Machine-learning estimates, not calculations

At the surrogate DFT-r2SCAN level, V<sub>O</sub>-mediated Cl<sub>O</sub> diffusion in tetragonal ZrO<sub>2</sub> (charge state +3) shows a migration barrier of 1.24 eV.
At the ML-predicted DFT-r2SCAN level, V<sub>B</sub>-mediated La<sub>B</sub> diffusion in zinc-blende BN (charge state -3) shows a migration barrier of 4.01 eV.
According to ML-predicted DFT-r2SCAN, Re migration by the vacancy mechanism in C (Fd-3m) (diamond-cubic, on C's site, paired with a vacancy of C, charge 0) has a migration barrier of 8.06 eV.
At the ML-predicted DFT-r2SCAN level, C migration by the vacancy mechanism in CdTe (F-43m) (zinc-blende, on Te's site, paired with a vacancy of Te, charge +2) shows a migration barrier of 1.48 eV.
At the surrogate DFT-r2SCAN level, Au migration by the interstitial mechanism in ZnTe (F-43m) (zinc-blende, charge +1) shows a migration barrier of 0.37 eV.
At the surrogate DFT-r2SCAN level, Cr migration by the interstitial mechanism in AlN (P63mc) (wurtzite, charge +2) shows a migration barrier of 2.4 eV.
According to ML-estimated DFT-r2SCAN, V<sub>Ir</sub>-mediated Sr<sub>Ir</sub> diffusion in fcc Ir has a migration barrier of 2.68 eV.
According to ML-estimated DFT-r2SCAN, V<sub>Hf</sub>-mediated Mn<sub>Hf</sub> diffusion in polar orthorhombic HfO<sub>2</sub> (charge state -1) has a migration barrier of 2.66 eV.